Estimates, from a fitted model

# ML-estimated enthalpy of formation from the elements [eV/atom]; ML-estimated Debye temperature θ_D [K]; ML-estimated atomic volume Ω [Å³]; ML-estimated bulk modulus B [GPa]
NCl2: 0.18 165 23.9 7.4
NaAlS2: -1.47 315 22.0 34
PbTeO4 (lead(II) tellurate): -1.23 274 14.20 78
Nd7Se6Br9: -2.22 191 29.3 38
O12Ru: -0.17 219 15.45 10
Rb2TaF6: -3.27 213 17.20 24
Ba2Sn5N8: -0.32 385 15.29 120
La2YTa2AlO11: -3.58 431 12.98 150
LaDyO3 (lanthanum dysprosium oxide) (space group Pnma, #62): -3.83 407 15.24 140
NdH2BrO2: -2.24 309 13.65 53
Li4As2O7: -2.05 479 11.40 52
Eu5MoO8 (space group P21/c, #14): -3.11 361 14.72 120
BaGa4O7: -2.46 404 13.86 110
BN2: -0.47 870 9.02 80
AgBiO2: -0.85 192 17.52 63
Cd3Cl: -0.42 162 23.3 40